# Output of a DFT surrogate

When rhombohedral Hf1 Rh2 Sc4 Zn1 (R-3m, #166) is calculated with ML-DFT (r2SCAN), the plasma frequency is 3.58 eV. We ran ML-DFT (r2SCAN) on La2Zr3Cu38Pt (C2/m) and found that its plasma frequency is 3.31 eV. When La4Pd7Si6 (P3212) is calculated with ML-r²SCAN, from the Fermi surface, the mean plasma frequency is 2.51 eV. We ran ML-DFT (r2SCAN) on tetragonal Ag1 Mg8 Pt2 (P4/nmm, #129) and found that its plasma frequency is 6.13 eV. When tetragonal Ba2 Ca1 La6 Sr6 (P4/mbm, #127) is calculated with ML-DFT (r2SCAN), the plasma frequency is 1.56 eV. When hexagonal Al3 Pt1 Si2 Zr3 (P-62m, #189) is calculated with ML-DFT (r2SCAN), the plasma frequency is 2.93 eV. We ran ML-DFT (r2SCAN) on tetragonal Mn3 N3 Ti1 (P4/nmm, #129) and found that its plasma frequency is 2.96 eV. When Zr2SnSi2 (P-6) is calculated with ML-DFT (r2SCAN), the plasma frequency is 3.05 eV. We ran ML-DFT (r2SCAN) on tetragonal Al1 Se3 Sr4 (I4/mmm, #139) and found that its plasma frequency is 1.99 eV. When monoclinic La1 Li3 Ni2 (C2/m, #12) is calculated with ML-DFT (r2SCAN), the plasma frequency is 2.70 eV. We ran ML-DFT (r2SCAN) on trigonal Ge1 In1 Sc1 Te1 (P-3m1, #164) and found that its plasma energy in r2SCAN is 1.36 eV. We ran ML-DFT (r2SCAN) on orthorhombic Al1 Ba1 Cu3 Ga1 (Cmcm, #63) and found that its plasma frequency is 3.71 eV. We ran ML-DFT (r2SCAN) on tetragonal Cu1 Nb3 Pd2 (P4/mmm, #123) and found that its plasma frequency is 5.86 eV. We ran ML-DFT (r2SCAN) on triclinic Ag3 Hf3 Re1 Ru1 W4 (P1, #1) and found that its plasma frequency is 2.97 eV. We ran ML-DFT (r2SCAN) on hexagonal Al3 Ir1 La3 P2 (P-62m, #189) and found that its plasma frequency is 2.64 eV. We ran ML-DFT (r2SCAN) on rhombohedral Au2 Ga3 Sc1 Ti2 (R3m, #160) and found that its plasma frequency is 2.09 eV. We ran ML-DFT (r2SCAN) on hexagonal Ge1 Rh6 Sb3 Sr1 (P-6m2, #187) and found that its plasma frequency is 3.04 eV. We ran ML-DFT (r2SCAN) on tetragonal Mg2 Ni9 Zr1 (P4/mmm, #123) and found that its plasma frequency is 3.47 eV. When Nb3CrPdW3 (Immm) is calculated with ML-DFT (r2SCAN), the plasma frequency is 4.11 eV. When orthorhombic As1 Ge1 La1 O1 (Imm2, #44) is calculated with ML-DFT (r2SCAN), the plasma frequency is 2.13 eV. We ran ML-r²SCAN, from the Fermi surface on tetragonal Ir1 Pd1 Zn5 (P4/mmm, #123) and found that its mean plasma frequency is 6.36 eV. When trigonal Al3 Ge1 Se2 (P31m, #157) is calculated with ML-DFT (r2SCAN), the plasma frequency is 3.06 eV. When orthorhombic N3 Zr4 (Cmmm, #65) is calculated with ML-DFT (r2SCAN), the plasma frequency is 4.19 eV. We ran ML-DFT (r2SCAN) on orthorhombic C4 Fe5 Sc2 (Fmmm, #69) and found that its plasma frequency is 2.75 eV.